Estimated by a model fitted to DFT

- CsO(011) on top of CdP2(100): ML-r2SCAN+rVV10 work of separation 0.3 J/m²